ML estimates for known or invented materials:

We ran ML-r2SCAN, quasi-harmonic to first order on ordered TiSi<sub>0.75</sub>Ge<sub>0.25</sub>O<sub>4</sub> in P3m1 and found that its mean linear thermal expansion at 300 K by r2SCAN is 3.6 10⁻⁶/K. We ran ML-r2SCAN with HSE06 band edges on a HfB<sub>2</sub>/ZnO (10-10) Schottky junction (remark: this method failed a lab check) and found that its electron barrier is -0.06 eV.